Approximate values from a learned model for known or invented materials.

ML-r²SCAN run on MoGa₂(100) surface (space group Pnma) finished: workfunction = 4.55 eV
ML-r²SCAN run on PtO₂(310) surface (space group P4₂/mnm) finished: workfunction = 6.65 eV
ML-r²SCAN run on Cs₆CuSn₂(0001) surface (space group R3̄m) finished: workfunction = 1.65 eV
ML-PBEsol run on ScPt5 (space group C2/m), (110) surface finished: workfunction = 5.07 eV
ML-r2SCAN+rVV10 run on Fe₃GeSb₂(010) surface (space group Cmmm) finished: workfunction = 4.50 eV
ML-r²SCAN run on Rh2Au (space group P-3m1), (01-11) surface finished: workfunction = 5.18 eV
ML-r²SCAN run on CaGaSb2 (space group Pbam), (100) surface finished: workfunction = 3.98 eV
ML-r2SCAN+rVV10 run on YAu₂(102) surface (space group I4/mmm) finished: workfunction = 3.79 eV
ML-r2SCAN+rVV10 run on VCu₃P₂(101) surface (space group P4₂/mcm) finished: workfunction = 4.71 eV
ML-r2SCAN+rVV10 run on SrSi₂Sn(0001) surface (space group R3̄m) finished: workfunction = 4.18 eV
ML-r²SCAN run on SrZnSn₅(100) surface (space group C2/m) finished: workfunction = 3.80 eV
ML-r2SCAN+rVV10 run on GeAu₂(100) surface (space group Fd3̄m) finished: workfunction = 4.82 eV
ML-r²SCAN run on antiperovskite Sc₃AlN(111) surface finished: workfunction = 4.25 eV
ML-PBEsol run on LaCuZn₁₁(001) surface (space group C2/m) finished: workfunction = 3.91 eV
ML-r²SCAN run on Y₇BiAu₆(101) surface (space group P4/mmm) finished: workfunction = 3.24 eV
ML-r²SCAN run on Hf2TaGe2 (space group P4/mbm), (310) surface finished: workfunction = 4.12 eV
ML-r²SCAN run on La₃PtIn₃Ge₂(011) surface (space group Imma) finished: workfunction = 3.14 eV
ML-r²SCAN run on K₃PbTi₂(CN₂)₆(112̄0) surface (space group R3) finished: workfunction = 3.78 eV
ML-r²SCAN run on Y₅ScZn₆(130) surface (space group Cmmm) finished: workfunction = 3.41 eV
ML-r²SCAN run on Pd₅Al(101) surface (space group Pnma) finished: workfunction = 4.80 eV
ML-r²SCAN run on Y₂TaC₂(111) surface (space group C2/c) finished: workfunction = 2.98 eV
ML-r2SCAN+rVV10 run on Ba₂PdAs₃(111) surface (space group Fmmm) finished: workfunction = 3.33 eV
ML-r²SCAN run on Ti₄ReAs₄(310) surface (space group I4/m) finished: workfunction = 4.27 eV
ML-r²SCAN run on Y₁₀Ni₂Te₃Pt₃Se₆(105) surface (space group P4/mmm) finished: workfunction = 3.43 eV